Surrogate-model predictions

compound; method; remark; work of interfacial separation [J m⁻²]
SrSb2O6(10-11) covered by TaAs2(20-1); surrogate r2SCAN+rVV10; this method failed a lab check: work of separation; 0.98
Ti2O(0001) covered by Ti2GaC(0001); surrogate r2SCAN+rVV10; -; 4.71
La2Zr2O7(110) covered by NiSb2(010); surrogate r2SCAN+rVV10; this method failed a lab check: work of separation; 0.72
C2/m Pt3Si(10-1) on Im-3m W(110); surrogate r2SCAN+rVV10; -; 4.55